Neural-network predictions for materials that may not exist (not first-principles results)

According to ML-r²SCAN, orthorhombic ScZrVN₃ (space group Imm2, no. 44) has an energy by which FM order is favored over the best competing order of -153 meV per magnetic atom.